Estimates for ideal, clean interfaces

rhombohedral RbLuSe<sub>2</sub>(10-14) on antifluorite potassium sulfide (110) by ML-r2SCAN+rVV10 => ideal work of separation 0.43 J m-2
orthorhombic perovskite sodium magnesium fluoride (101) on CsCl-type thallium chloride (100) by ML-r2SCAN+rVV10 => ideal work of separation 0.32 J m-2
hexagonal tungsten mononitride (10-10) on hexagonal tantalum diboride (10-12) by ML-r2SCAN+rVV10 => ideal work of separation 2.34 J m-2
α-Po(100) on cubic ytterbium(111) by ML-r2SCAN+rVV10 => ideal work of separation 1.73 J m-2
half-Heusler HoAuSn(110) on cubic ruthenium monosilicide (110) by ML-r2SCAN+rVV10 => ideal work of separation 3.11 J m-2
Fm-3m Al(110) on Fm-3m Au(110) by ML-r2SCAN+rVV10 => ideal work of separation 3.18 J m-2
Rh(001) on B-ended MgB2(10−14) (aluminium diboride structure) by ML-r2SCAN+rVV10 (remark: this method has passed no lab check, and failed one on pairs that react) => ideal work of separation 4.39 J m-2
tetragonal dizirconium silicide (001) on orthorhombic V<sub>3</sub>B<sub>4</sub>(001) by ML-r2SCAN+rVV10 => ideal work of separation 5.33 J m-2
tetragonal Mn<sub>2</sub>Au(001) on hexagonal tantalum disilicide (10-11) by ML-r2SCAN+rVV10 => ideal work of separation 3.6 J m-2
monoclinic niobium ditelluride (20-1) on cubic AuZn(100) by ML-r2SCAN+rVV10 => ideal work of separation 1.2 J m-2
R-3 CaSnO3(10-14) on P21/c LaTaO4(100) by ML-r2SCAN+rVV10 => ideal work of separation 1.57 J m-2
perovskite gadolinium scandate (100) on mullite-type Bi<sub>2</sub>Al<sub>4</sub>O<sub>9</sub>(010) by ML-r2SCAN+rVV10 => ideal work of separation 0.84 J m-2
trigonal silicon nitride (10-10) on cubic sodium sulfide (110) by ML-r2SCAN+rVV10 => ideal work of separation 1.68 J m-2
bcc niobium(110) on hexagonal zirconium(0001) by ML-r2SCAN+rVV10 => ideal work of separation 4.01 J m-2
FeB-type zirconium monogermanide (010) on tetragonal RuIn<sub>3</sub>(001) by ML-r2SCAN+rVV10 (remark: this method failed a lab check: work of separation) => ideal work of separation 1.94 J m-2
hexagonal magnesium(10-10) on orthorhombic magnesium heptaboride (001) by ML-r2SCAN+rVV10 (remark: this method failed a lab check: work of separation) => ideal work of separation 2.34 J m-2